Machine-learning estimates, not calculations

ML-estimated HSE06 gives the Sn_Hf-Cu_i pair in polar orthorhombic HfO2 (remark: shallow levels aren't counted) a transition level above valence band (-1/-3) of 5.16 eV. estimated HSE06 predicts that one Ti atom in place of a host Zr atom with the C_Zr substitutional defect as its nearest neighbour in HfZrO4 in Pc (an ordered alloy) (remark: shallow levels aren't counted) has a transition level above valence band (+2/+1) of 0.76 eV. estimated HSE06 predicts that S on the O sublattice directly beside C at a site normally held by O in rutile GeO2 (remark: shallow levels aren't counted) has a position of the -1/-2 level above the VBM of 3.11 eV. ML-predicted r2SCAN predicts that diffusing Sb interstitials, q = 0 in β-Si3N4 has a migration barrier of 0.24 eV. surrogate HSE06 predicts that Ba at a Ga site next to La in place of one Ga atom in zinc-blende GaAs has a defect-pair binding energy for Ba_Ga(0) + La_Ga(0) → Ba_Ga–La_Ga(0) of 0.14 eV. ML-estimated HSE06 gives a nearest-neighbor pair of W substituting for In and a Ta_In substitution in bixbyite In2O3 in Ia-3 a binding energy (positive if they attract) (Fermi level at mid-gap) of -1.73 eV. ML-predicted HSE06 predicts that the B_C-Co_C complex in cubic diamond (C) has an energy released by the reaction B_C(-1) + Co_C(+2) → B_C–Co_C(+1) of 3.02 eV. surrogate HSE06 gives the Be_Ga-Mo_Ga pair in β-Ga2O3 (remark: shallow levels aren't counted) a +1/0 ionization level above the VBM of 2.48 eV. ML-HSE06 predicts that Zr on Al's site next to interstitial Co in 2H-AlN (remark: shallow levels aren't counted) has a 0/-1 thermodynamic level (from VBM) of 5.04 eV. ML-estimated HSE06 predicts that a nearest-neighbor pair of Ti in place of one Sr atom and Ag in place of one Sr atom in tetragonal SrTiO3 in I4/mcm (remark: shallow levels aren't counted) has a ε(+3/+2) − E_V of 0.44 eV. ML-HSE06 predicts that Ge on Al's site next to interstitial Co in θ-Al2O3 has a binding energy when E_F lies at mid-gap of -0.59 eV. ML-estimated hybrid DFT (HSE06) gives Sr on Zr's site next to interstitial vanadium (V, which isn't a vacancy) in monoclinic ZrO2 in P21/c a binding energy (> 0 is attractive) for Sr$_\text{Zr}$′′ + vanadium$_\text{i}^{••}$ -> (Sr$_\text{Zr}$-vanadium$_\text{i}$)$^{×}$ of 1.19 eV.